Estimated by a model fitted to DFT

cubic LiAlSi(100) with a cubic BaSnO3(100) overlayer was studied in ML-r2SCAN+rVV10, where its work of separation equals 3.2 J/m^2.
cubic HoRh(100) with a tetragonal In(110) overlayer was studied in ML-r2SCAN+rVV10, where its work of separation equals 3.3 J/m^2.